Read every value below as a machine-learned estimate of what the stated method would give, not as a calculation or measurement. Some random noise has been added.

In the estimated DFT-HSE06 description of the nearest-neighbour configuration of nitrogen substituting for S and substitutional phosphorus on the W site in single-layer WS2 (remark: all defects neutral), the defect-pair binding energy is 0.7 eV.
The pairing energy (neutral defects, energy cost of separating the pair) obtained with estimated DFT-HSE06 for gold incorporated on the aluminum sublattice adjacent to antimony incorporated on the aluminum sublattice (Au(Al)–Sb(Al)) in alpha-Al2O3 is 6.5 eV.
For Mo on Hf's site next to interstitial Pd in monoclinic HfO2 (P21/c), the complex binding energy for neutral defects (energy released on pairing) expected from estimated DFT-HSE06 is about 4.0 eV.
When silicon-site bismuth neighboring oxygen-site tellurium (Bi_Si–Te_O) in alpha-quartz SiO₂ is treated with estimated DFT-HSE06, the binding energy E_b (isolated defects minus complex) for neutral defects is 0.90 eV.
Applied to the (C_B + V_B) complex in zinc-blende AsB, estimated DFT-HSE06 gives the pair binding energy for neutral defects (> 0 is attractive) as 1.1 eV.
If you need the binding energy (positive if they attract) (between neutral defects) for the vacancy-Li pair (V_O–Li_i) in wurtzite BeO (P63mc), estimated DFT-HSE06 gives 1.93 eV.
The value we adopt for the estimated DFT-HSE06 binding energy (positive if they attract) (between neutral defects) of a pair made of substitutional Nb and the vacancy in cubic diamond (carbon) is 9.25 eV.
The complex binding energy for neutral defects (isolated defects minus complex) for a Mg–As defect pair (Mg_W–As_S) in tungstenite (tungsten disulfide) (P63/mmc), according to estimated DFT-HSE06, is 0.6 eV.
The binding energy (positive if they attract) (between neutral defects) obtained with estimated DFT-HSE06 for the Mo–Cu complex (Mo_{Ga}–Cu_{i}) in zinc-blende GaP (F-43m) is 0.9 eV.
Q: What is the estimated DFT-HSE06 binding energy (positive if they attract) (between neutral defects) for a sulfur–carbon defect pair (Sᵢ–C_O) in zinc oxide (ZnO)? A: 2.0 eV.
Within estimated DFT-HSE06, the complex binding energy (neutral pair from neutral constituents, energy cost of separating the pair) for the Cl_O-Ag_i associate in cubic indium oxide comes to -0.4 eV.
Using estimated DFT-HSE06, we find that the E_bind (neutral pair from neutral constituents, energy released on pairing) for a vacancy of O next to Ru on La's site in rhombohedral LaAlO3 (R-3c) is 1.92 eV.
When a vacancy of Ge next to Cr on Ge's site in alpha-quartz GeO2 (P3121) is treated with estimated DFT-HSE06, the E<sub>bind</sub> for neutral defects (positive = bound) is 3.6 eV.
For the complex formed by a Mn dopant on a B site and an As dopant on a N site in c-BN, estimated DFT-HSE06 gives the pairing energy (energy released on pairing) for neutral pair from neutral constituents as 0.72 eV.
The entry for a complex of a Mg dopant on a Hf site and Pd at an interstitial site in orthorhombic HfO₂ (Pca2₁, no. 29) records the estimated DFT-HSE06 pairing energy (neutral defects, positive if bound) as about 5.4 eV.
In this work, the binding energy of the complex (neutral defects, positive = bound) for a complex of a Nb interstitial defect and an O interstitial defect in CaF2 (calcium difluoride) (Fm-3m) at the estimated DFT-HSE06 level is about 8.29 eV.
